ML-r2SCAN+rVV10 predicts that BeBa₃K₈Cl₁₆ in C2/m, #12 has an enthalpy of formation of -2.43 eV/atom.